Estimates for ideal, clean interfaces

hexagonal MnAs(10-10)/rock-salt TbAs(100) by ML-estimated r2SCAN+rVV10 => work of separation 1.23 J/m²
trigonal PtSe2(0001)/trigonal MgAl2C2(0001) by ML-estimated r2SCAN+rVV10 (remark: this method failed a lab check: work of separation) => work of separation 0.73 J/m²
orthorhombic Y3Ge5(001)/rock-salt KH(100) by ML-estimated r2SCAN+rVV10 (remark: this method failed a lab check: work of separation) => work of separation 0.51 J/m²
Sc(0001) in contact with WSi2(001) by ML-estimated r2SCAN+rVV10 (remark: this method has passed no lab check, and failed one on pairs that react) => work of separation 3.97 J/m²
P4/mmm CuAu(101) on P6/mmm TiB2(10-12) by ML-estimated r2SCAN+rVV10 => work of separation 3.08 J/m²
tetragonal Zr3GeO8(001)/tetragonal AgTaF6(001) by ML-estimated r2SCAN+rVV10 => work of separation 0.65 J/m²
Pm-3m ScPt3(110) on P4132 Ta3Al2C(110) by ML-estimated r2SCAN+rVV10 => work of separation 5.21 J/m²
P-6m2 NbN(10-12) on Pbcn W2C(101) by ML-estimated r2SCAN+rVV10 => work of separation 5.01 J/m²
CrB-type TaB(010)/cubic LaCd(110) by ML-estimated r2SCAN+rVV10 => work of separation 3.39 J/m²
Pt(111) in contact with LiF(110) by ML-estimated r2SCAN+rVV10 (remark: this method failed a lab check: a work of adhesion's change between two substrates) => work of separation 0.62 J/m²
L10 NbIr(100)/γ′-Cu3Al(021) by ML-estimated r2SCAN+rVV10 => work of separation 4.07 J/m²
cubic MgS(100)/trigonal CaCd2P2(0001) by ML-estimated r2SCAN+rVV10 => work of separation 0.62 J/m²
rhombohedral Sb(0001)/rhombohedral Fe2O3(0001) by ML-estimated r2SCAN+rVV10 (remark: this method failed a lab check: work of separation) => work of separation 0.75 J/m²
hexagonal WC(10-10)/monoclinic CuNbO3(110) by ML-estimated r2SCAN+rVV10 (remark: this method failed a lab check: work of separation) => work of separation 1.57 J/m²
F-43m ZnS(110) on R-3m RbSmO2(10-14) by ML-estimated r2SCAN+rVV10 => work of separation 0.66 J/m²
tetragonal MoSi2(110)/fluorite ThO2(111) by ML-estimated r2SCAN+rVV10 (remark: this method failed a lab check: work of separation) => work of separation 1.05 J/m²
orthorhombic Y3TaO7(110)/rhombohedral YI3(0001) by ML-estimated r2SCAN+rVV10 => work of separation 0.33 J/m²
tetragonal ZrAl3(001)/rutile CoF2(110) by ML-estimated r2SCAN+rVV10 (remark: this method failed a lab check: work of separation) => work of separation 1.37 J/m²
fcc Ag(110)/hexagonal ScTe(10-10) by ML-estimated r2SCAN+rVV10 => work of separation 0.7 J/m²
fcc Pd(100)/orthorhombic PdSi(011) by ML-estimated r2SCAN+rVV10 => work of separation 3.93 J/m²
cubic PbSe(110)/cubic SnTe(100) by ML-estimated r2SCAN+rVV10 => work of separation 0.44 J/m²
R3m BaTiO3(11-20) on P43212 Cu2S(101) by ML-estimated r2SCAN+rVV10 => work of separation 0.66 J/m²
zinc-blende BeTe(110)/orthorhombic Ca3GeO(121) by ML-estimated r2SCAN+rVV10 => work of separation 0.81 J/m²
rhombohedral RbNdSe2(10-14)/half-Heusler YPtSb(110) by ML-estimated r2SCAN+rVV10 => work of separation 0.75 J/m²